Within ML-r2SCAN+rVV10, the rhombohedral CaPdF6 (11-20)/cubic NaCl (100) interface (remark: this method failed a lab check) is found to have a work of separation of 0.35 J m-2.

C14H22NiN4O12 [P-1, triclinic] was studied in ML-HSE06, where its estimated electronic band gap equals 3.88 eV.